Estimates for ideal, clean interfaces

formula, method, remark, interfacial work of separation [J/m²]
Fd-3m LaRh2(111) on Pm-3m CuAu3(111), ML-r2SCAN+rVV10, -, 2.82
Y₂C₃(110)/rhombohedral BaTiO₃(112̄0) junction, ML-r2SCAN+rVV10, this method failed a lab check: work of separation, 1.99
Mg(0001)/CoGe₂(110) junction, ML-r2SCAN+rVV10, -, 1.92
TiSi(001) with a Na(110) overlayer, ML-r2SCAN+rVV10, "this method has passed no lab check, and failed one on pairs that react", 1.03